amorphous Zn47In25Sn19Zr9 oxide | ML-r2SCAN+rVV10 (remark: a learned potential made the glass) | Young modulus: 110 GPa
Cu2MgTiTe4 in P-42m, Dy on Cu's site, in the growth that favours it most | ML-r2SCAN+rVV10 with HSE06 band edges (remark: further charges may be stable) | defect formation energy with EF halfway between the VBM and CBM: 2.71 eV
Nb4Sn2O13 in No. 6 | ML-PBE0 | clamped-ion dielectric permittivity ε(∞): 4.78
ZnS (110) (F-43m) grown on CdSe (100) (F-43m) | ML-r2SCAN+rVV10 (remark: this method failed a lab check) | work per unit area to separate the interface into two free surfaces: 0.40 J m⁻²
SrTi2O5 in Cmcm, (010) surface, from the bulk band edges | ML-r²SCAN | valence band maximum below the vacuum level: 5.98 eV
Sb (0001) in contact with Ni2B (101) | ML-r2SCAN+rVV10 (remark: this method failed a lab check) | reversible work per unit area to separate the interface into two free surfaces: 2.01 J m⁻²
La5Si3/InGaAs2 (110) interface | ML-r²SCAN | interface energy: -1.46 J m⁻²
SrMg24Zn7S32 in No. 215 | ML-r²SCAN | shear modulus μ: 22.9 GPa
amorphous SiO2/HfO2 with a mixed-oxide dipole layer (50% V, 50% Ta) | ML-r²SCAN (remark: a learned potential made the glass; this method failed a lab check; the HfO2 is largely crystalline) | threshold voltage shift: -0.289 V
InP (110) (F-43m) grown on GaN (110) (F-43m) | ML-r2SCAN+rVV10 (remark: this method failed a lab check) | work per unit area to separate the interface into two free surfaces: 1.24 J m⁻²
YTi7Co3Ge3 (110) in No. 121 | an ML model of the study of adsorption in HSE06 (starting from r2SCAN's structures) | ΔE_ads(OH) at the HSE06 level: -2.31 eV
AlFeGe2Ir2 in No. 46 | ML-GGA-PBEsol | formation energy per atom: -0.34 eV/atom
KNa3Mg9Cu2P8 in P2, Na vacancy | ML-DD-RSH-CAM (remark: further charges may be stable) | charge-state transition level (+/0) referenced to the VBM: 0.01 eV
Gd3Co4Ge4 (110) in No. 77 | ML-r²SCAN | E_vac − EF: 3.06 eV
MoIr5Pt3 in Imm2, (112) surface | ML-r²SCAN | surface energy σ: 2.39 J m⁻²
EuSi2/c-BN (001) interface | ML-r2SCAN with HSE06 band edges (remark: this method failed a lab check) | n-type Schottky barrier height: 3.04 eV
Mg3In in I4/mmm | ML-r²SCAN | electrical resistivity at 300 K: 6.3 uOhm cm
Sr3TeS2 in No. 164 | ML-r2SCAN+rVV10 | predicted E_gap: 1.91 eV
tin sesquiselenide in No. 62 | ML-r2SCAN and r2SCAN+rVV10 | static εr: 22.6
La7Ni2Ag in P4/mbm, (110) surface | ML-BEEF-vdW, on RPBE's structures | BEEF-vdW adsorption energy of CO: -2.41 eV
amorphous Ta89Ti11 oxide | ML-r²SCAN (remark: a learned potential made the glass) | DC dielectric constant: 20.1
magnesium silicide in No. 225, Cu_Mg defect, in the growth that favours it most | ML-r2SCAN with HSE06 band edges (remark: further charges may be stable) | defect formation energy with EF halfway between the VBM and CBM: 1.13 eV
a-Co74Si14Zr12 | ML-r²SCAN (remark: a learned potential made the glass) | ΔE_form: -0.12 eV/atom
Sc3Ni6Ga2 in No. 229, one gallium and one nickel atom with their lattice sites swapped, charge: 0 | ML-r²SCAN | defect formation energy E_form of a closely spaced antisite pair: 0.99 eV